Output of a DFT surrogate for possibly hypothetical materials.

With ML-r2SCAN+U, we obtain for the (20-21) surface of NaCoO2 [P63/mmc] a surface formation energy of 1.52 J/m^2.
With ML-r²SCAN, we obtain for a neutral N vacancy in Pa7TaTi30N31 [P-3m1] (N-rich) a defect formation enthalpy ΔHf of 2.67 eV.
With ML-r²SCAN, we obtain for the Al2O3–ScRu interface (remark: a learned potential made the glass; this method failed a lab check) a metal gate effective work function of 3.60 eV.
Calculations on amorphous SiO2/HfO2 with an oxide layer of Ge, at 10.9×10¹⁴ cations/cm² with ML-r²SCAN (remark: a learned potential made the glass; this method failed a lab check; the HfO2 is largely crystalline) yield a Vth shift of -0.060 V.